Rough figures, taken from calculations and perturbed at random

Migration of the tin interstitial in monoclinic HfO₂ (P2₁/c, monoclinic) (4+ charge state) was studied in approximate r²SCAN, where its migration barrier in the (1̄ 0 2) plane equals 2.78 eV.